Neither calculated nor measured, every value below is a machine-learned model's estimate of what the named method would find. Some random noise has been added.

The segregation energy obtained with ML-DFT (r2SCAN) for the O_i defect sitting between the a-Sc0.9Al0.1O1.5 film and the silicon(001) surface (remark: an idealized interface; a learned potential made the glass) is -1.1 eV.
The ML-DFT (r2SCAN) functional places the bulk-to-interface segregation energy for Sb occupying one Si site at the interface of silicon(111) with an overlayer of lutetium (remark: an idealized interface) at about -1.9 eV.
At the ML-hybrid DFT (HSE06) level, the binding energy Eb (> 0 is attractive) for neutral defects for a vacancy–Cu defect pair (Va_Si–Cu_Si) in diamond cubic silicon is about 1.2 eV.
Result for the copper(001)/titanium nitride (001) stack with Cr at a dose of 1.0e15 cm^-2 between the layers (remark: this method has passed no lab check, and failed one on pairs that react), ML-r2SCAN+rVV10 level, work of separation: 3.1 J m⁻².
At the ML-DFT (r2SCAN) level, the segregation energy (energy change on moving the dopant from inside the semiconductor to its most stable interface site) for an interface between Hf2Au and silicon(110) containing an interstitial Hf atom (remark: an idealized interface) is -2.75 eV.
Going by ML-hybrid DFT (HSE06), the Eb (energy released on pairing) for neutral pair from neutral constituents for a Zn–Ta defect pair (Znᵢ–Ta_Si) in zinc-blende Si₀.₅Ge₀.₅ (chemically ordered alloy) should be 2.9 eV.
For a cluster of one N substituted next to a vacancy in Ge after capturing Ru at an interstitial site, the ML-hybrid DFT (HSE06) attachment energy (one extra neutral interstitial joining a neutral cluster, positive if bound) is 3.90 eV.
For the niobium(110)/lanthanum oxychloride (001) interface after the addition of O at an areal density of 11.9 nm^-2 (remark: this method failed a lab check: a work of adhesion's change between two substrates), the relaxed adhesion energy (work per area to split the interface, minimized over which surface keeps the impurity) at the ML-r2SCAN+rVV10 level of theory is about 0.6 J m⁻².
